Properties predicted by machine learning for real and hypothetical materials:

formula	symmetry	method	reflectance (650 nm) [%]
TiTa4W5	P4/mmm	ML-DFT-r2SCAN	53.8
Li2YTaSi2B2	R-3m	ML-DFT-r2SCAN	45.9
orthorhombic Sn3Al2	Fdd2	ML-DFT-r2SCAN	81.6
tetragonal Sc8RhZn2	I4/m	ML-DFT-r2SCAN	54.8
hexagonal CrPtNi	P-6m2	ML-DFT-r2SCAN	61.1
tetragonal Zr2Pt2In	P42/mnm	ML-DFT-r2SCAN	55.3
cubic Pr3AlGe	Pm-3m	ML-r²SCAN+rVV10	53.6
tetragonal Ca3FeCo2	P4/mmm	ML-DFT-r2SCAN	52.2
monoclinic BaCa4Ag2	P21/m	ML-DFT-r2SCAN	71.1
cubic TaLiMoPt	F-43m	ML-DFT-r2SCAN	55.9
orthorhombic Ir2TiSi	Cmcm	ML-DFT-r2SCAN	51.6
monoclinic La9Y4In4Ru2Pt2	C2/m	ML-DFT-r2SCAN	54.4
Rh6Cu5Si	Immm	ML-DFT-r2SCAN	62.0
monoclinic Sn4Se3C2	C2/m	ML-r²SCAN+rVV10	41.8
orthorhombic Ba2Ag3Mn	Fmmm	ML-DFT-r2SCAN	57.9
monoclinic TcAl4	Cm	ML-DFT-r2SCAN	47.7
orthorhombic Zn5Pd	Cmmm	ML-DFT-r2SCAN	76.4
tetragonal GdFe6Si2	P4/mmm	ML-DFT-r2SCAN	57.8
Mg2Al3ZnCu6	P4/nmm	ML-DFT-r2SCAN	63.8
rhombohedral YZrSc5Ti2Sb3	R-3m	ML-DFT-r2SCAN	47.7
tetragonal TiPd4In3	P4/mmm	ML-DFT-r2SCAN	55.1
Cu3BaS4	P-43m	ML-r²SCAN+rVV10	30.5
ZnGa2PdPt	P4/nbm	ML-DFT-r2SCAN	64.2
tetragonal NiRh2Al5	I4/mmm	ML-DFT-r2SCAN	51.2
cubic Sr2Sc3Zn21Ir3Pd7	F-43m	ML-DFT-r2SCAN	58.0
rhombohedral Y8Sn3BiTe4	R-3m	ML-r²SCAN+rVV10	39.8
tetragonal InGaNi31W31	I4/mmm	ML-DFT-r2SCAN	61.3
orthorhombic Ir2VTe2	Pnma	ML-r²SCAN+rVV10	50.2
monoclinic WRuPt4	C2/m	ML-DFT-r2SCAN	69.2
monoclinic Y3Cu8Sr3	C2/m	ML-DFT-r2SCAN	63.3
BaSc3Ru	Cmcm	ML-DFT-r2SCAN	49.5
Mg5Pd6Ga	Immm	ML-DFT-r2SCAN	73.0